Compound & Symmetry & Case & Functional & Remark & Result \\
\hline
GeWO$_2$ & #166 & - & ML-r²SCAN+rVV10 & - & G 58 GPa \\
In$_{0.44}$Sn$_{0.37}$Si$_{0.19}$O$_x$ glass & - & - & ML-r²SCAN+rVV10 & a learned potential made the glass & E$_{form}$ -2.0 eV/atom \\
CoVMnO$_6$ & #163 & - & ML-r²SCAN+U & - & effective mass (holes) 3 m0 \\
SnLaS$_2$(100) surface & #33 & - & ML-r²SCAN & - & surface formation energy 0.4 J/m2 \\
BaTi$_2$Nb$_2$O$_6$ & #123 & - & ML-r²SCAN & - & predicted bandgap energy 0.0 eV \\
Mg$_2$CdSe$_3$ & #9 & - & ML-r²SCAN+rVV10 & - & isotopically pure average lattice thermal conductivity at 300 K (r2SCAN, BTE) 6 W/m-K \\
GaAlN2 & P3m1 & Mg on Ga's site & ML-HSE & further charges may be stable & charge-state transition level (0/-1) referenced to the VBM 0.5 eV \\
Ca$_3$Ga$_2$N$_4$ & #15 & C substitutional on N (C$_{N}$) & ML-HSE & further charges may be stable & charge-state transition level (0/-1) referenced to the VBM 1.0 eV \\